Estimates, from a fitted model

Columns: ML-estimated ionization energy [electron-volts]; ML-estimated formation enthalpy [eV/atom]
Ag1.7Li0.3FeS3 5.87, -0.40
CdHgO4C4N4 7.68, -0.40
GeTe0.98S0.02 4.84, -0.22
NiPO3 7.64, -2.0
Zn2MgSb2 4.82, -0.27
SnNi3CaO6 6.03, -1.8
CuPClF3 6.60, -1.8
SiH6CBr3N 6.70, -0.55
Cs2BH5Br4 6.68, -1.0
NaCs2Sb 2.14, -0.53
ReBr2 (C2/m) 6.03, -0.40
GeIr2Se5 5.51, -0.44
AgInCl4 8.05, -1.1
ZrS0.61Se1.39 6.35, -1.6
Sn0.92Si0.08I2 5.69, -0.45
Zn6CeSr3P7 4.40, -0.9